According to ML-r2SCAN+rVV10, Al2GeBr8 (C2/m) has a predicted band gap of 3.50 eV.

According to ML-r²SCAN, a single ruthenium impurity atom in Ir (iridium) (Fm-3m, #225) has a heat of solution from its element of -0.16 eV.

According to ML-r2SCAN and r2SCAN+rVV10, BaS4Sm2 (Pnma, #62) has a static permittivity of 15.0.

At the ML-r²SCAN level, Bi2Br2MgMnS4 (P-1, #2) shows a predicted band gap of 1.85 eV.

At the ML-r2SCAN+rVV10 with HSE06 band edges level, P-3m1 PtSe2(0001) on I-4 ZnIn2Se4(100) (remark: this method failed a lab check) shows an electron barrier of 0.09 eV.

At the ML-r2SCAN+rVV10 with HSE06 band edges level, cubic Li2S(110) on a tetragonal ZnSnAs2(110) substrate shows a valence offset (film less substrate) of -2.13 eV.

At the ML-r²SCAN level, IrMg5Pt4 (P3m1, #156) shows a plasma frequency of 5.35 eV.

At the ML-r2SCAN+rVV10 level, Cd(0001) on Ti-ended Ti2SnC(0001) (211 MAX structure) (remark: this method failed a lab check) shows a work of separation of 2.96 J/m².